# Predictions of a model fitted to DFT for possibly hypothetical materials (not calculations)

GeMg2N4Si (Pmn2_1, #31) | ML-r²SCAN | bulk modulus: 175 GPa
interface of InxAl1−xSb (x = 0.1875) with AlAs, strained to In0.3125Ga0.6875Sb (001) | ML-HSE06+SOC (remark: this method failed a lab check) | electron barrier from the first layer into the second: -0.81 eV